A fitted model's guesses for possibly hypothetical materials (not simulated directly).

Formula & Symmetry & Case & Functional & Remark & Result \\
\hline
Pm-3n Nb3Pt(110) on Fd-3m Ca2Nb2O7(110) & - & - & ML-r2SCAN+rVV10 with HSE06 band edges & this method failed a lab check & Schottky barrier height for electrons 0.3 eV \\
platinum monogermanide (PtGe) & Pnma & (100) surface plane & an ML model of the study of adsorption in HSE06+D4 (starting from r2SCAN's structures) & - & HSE06-D4 E_ad of H -0.4 eV \\
a-Si-Ti-Mg-O (cation ratio Si:Ti:Mg = 67:23:10) & - & - & an ML model of a learned potential & - & mass per unit volume 2.5 g/cm3 \\
PbZrO3 (001) [Pbam] covered by Co2MnSn (100) [Fm-3m] & - & - & ML-r2SCAN+rVV10 & this method failed a lab check & work of separation 2.7 J m⁻² \\
BaAt8O14 & Pbam & - & ML-r²SCAN & - & isotopically pure average lattice thermal conductivity at 300 K (r2SCAN, BTE) 1.1 W/(m K) \\
InxAl1−xP (x = 0.9375)/MgSe interface on InP(001) & - & - & ML-HSE06 + SOC & this method failed a lab check & conduction band offset of the second layer with respect to the first layer 0.7 eV \\
Li7N2Br & Cmmm & - & ML-r²SCAN & - & bulk modulus 43 GPa \\
La3CuSiSe7 & P63 & - & ML-r²SCAN & - & ε_∞ (r2SCAN) 7.6 \\